| Crystal | Symmetry | Case | Method | Remark | Result |
|---|---|---|---|---|---|
| C17H15BrO2S | P-1 | - | ML-HSE06 | - | estimated electronic band gap 3.91 eV |
| tetragonal Pd4Se(100) contact to hexagonal Li3N(10-10) | - | - | ML-r2SCAN+rVV10 with HSE06 band edges | this method failed a lab check | φBn 0.86 eV |
| CaHfV2O8 | I-4m2 | (001) surface | ML-r2SCAN | - | E_vac − E_VBM 7.63 eV |
| Ba3SnP3 | P21/c | Si dopant on a P site | ML-r2SCAN+rVV10 with HSE06 band edges | further charges may be stable | E(0/-1) - E_VBM 0.42 eV |
| P63/mmc ScAl3C3(0001) on R-3m TlBiS2(01-12) | - | - | ML-r2SCAN+rVV10 | this method failed a lab check | work of separation per unit area 1.56 J/m² |
| amorphous Nb2O5-La2O3-In2O3 (molar ratio 63:28:9) | - | - | ML-r2SCAN+rVV10 | a learned potential made the glass | formation energy -3.08 eV/atom |
| tetragonal Mg2NF(001) with a cubic LaRh2(110) overlayer | - | - | ML-r2SCAN+rVV10 | this method failed a lab check | work of separation per unit area 1.63 J/m² |
| LaPd4Al8 | I4/mmm | - | ML-r2SCAN | - | heat of formation -0.74 eV/atom |
| Sr0.5Pb0.5Zr0.75Ti0.25O3/KxNa1−xSbO3 (x = 0.5) heterojunction on a (001) SrZr0.5Sn0.5O3 substrate | - | - | an ML model of a dielectric-dependent hybrid + spin-orbit coupling | this method failed a lab check | band offset CBM(K0.5Na0.5SbO3) − CBM(Sr0.5Pb0.5Zr0.75Ti0.25O3) -2.82 eV |
| amorphous In51Ga27Sn17Fe5 oxide | - | - | ML-r2SCAN | a learned potential made the glass | static relative permittivity 14.8 |
| Co4Sn5 | Cmcm | - | ML-r2SCAN | - | heat of formation 0.11 eV/atom |
| MgMoF6 | R-3 | - | ML-r2SCAN | - | electronic contribution to the dielectric constant from r2SCAN 2.31 |
| amorphous Al2O3-CaO-SiO2 (molar ratio 40.8:47.9:11.3) | - | - | ML-r2SCAN+rVV10 | a learned potential made the glass | tensile modulus 97 GPa |
| amorphous SiO2-ZrO2-Al2O3 (molar ratio 61.5:35.9:2.6) | - | - | ML-r2SCAN | a learned potential made the glass | static relative permittivity 8.0 |
| Cu3NbTe4 | I-42m | neutral Cu-site vacancy, Cu-rich conditions | ML-r2SCAN | - | E_form 0.36 eV |
| P-4m2 AlGaAs2(100) [zincblende (110)] on P3121 B2O3(01-11) | - | - | ML-r2SCAN+rVV10 with HSE06 band edges | - | band offset VBM(AlGaAs2) − VBM(B2O3) 4.39 eV |